Surrogate-model predictions

ML-r2SCAN+rVV10 predicts that P63/mmc Ti2AlC(0001) on I-42d MgGeAs2(100) (remark: this method failed a lab check: work of separation) has a work of separation (WoS) of 3.52 J/m2.
ML-r2SCAN+rVV10 gives orthorhombic FeSe2(010) grown on orthorhombic perovskite BaTiO3(010) a work of separation (WoS) of 0.46 J/m2.
ML-r2SCAN+rVV10 predicts that cubic Si(111) grown on hexagonal K3P(0001) has a work of separation (WoS) of 0.87 J/m2.
ML-r2SCAN+rVV10 predicts that hexagonal Ru(10-11) grown on hexagonal Be(0001) has a work of separation (WoS) of 4.73 J/m2.
ML-r2SCAN+rVV10 predicts that tetragonal AgYTe2(001) grown on rhombohedral NaInS2(10-11) has a work of separation (WoS) of 0.44 J/m2.
ML-r2SCAN+rVV10 gives hexagonal InGaO3(11-20) grown on tetragonal ZnGa2Te4(100) a work of separation (WoS) of 0.52 J/m2.
ML-r2SCAN+rVV10 predicts that Fd-3m ScNi2(110) on Pm-3m SrZrO3(100) (remark: this method failed a lab check: work of separation) has a work of separation (WoS) of 2.55 J/m2.
ML-r2SCAN+rVV10 predicts that CuAu-I-type MnPt(101) grown on C11b TaNi2(001) has a work of separation (WoS) of 3.9 J/m2.
ML-r2SCAN+rVV10 predicts that monoclinic TiS3(001) grown on monoclinic As2Se3(010) has a work of separation (WoS) of 0.27 J/m2.
ML-r2SCAN+rVV10 predicts that rhombohedral MoB2(10-14) grown on orthorhombic BaAg2(011) has a work of separation (WoS) of 1.78 J/m2.
ML-r2SCAN+rVV10 predicts that cubic YH2(110) grown on tetragonal TaRu(101) has a work of separation (WoS) of 2.31 J/m2.
ML-r2SCAN+rVV10 gives cubic YIr2(110) grown on hexagonal MnBi(10-10) a work of separation (WoS) of 2.86 J/m2.
ML-r2SCAN+rVV10 gives Pm-3m Ba3SnO(110) on Pm-3m LuMg(110) a work of separation (WoS) of 0.82 J/m2.
ML-r2SCAN+rVV10 gives tetragonal Ga2AsP(001) [zincblende (100)] grown on tetragonal BaTiO3(100) a work of separation (WoS) of 1.4 J/m2.
ML-r2SCAN+rVV10 gives rhombohedral AlF3(10-11) grown on orthorhombic Sr2Ge(001) a work of separation (WoS) of 1.3 J/m2.
ML-r2SCAN+rVV10 gives orthorhombic BaI2(001) grown on TiO2(101) (P4_2/mnm) a work of separation (WoS) of 0.6 J/m2.